# Neural-network predictions for known or invented materials

| Compound | Symmetry | Theory | Resistivity times mean free path along best axis [×10⁻¹⁶ Ω m²] |
|---|---|---|---|
| In8Ca2Si | P4/mmm | ML-r2SCAN | 13.4 |
| FeRu3O6 | Cmmm | ML-r²SCAN+U | 13.1 |
| ScWMoB6 | R3m | ML-r2SCAN | 12.1 |
| AlIr5Ca2Si2 | P4/mbm | ML-r2SCAN | 14.2 |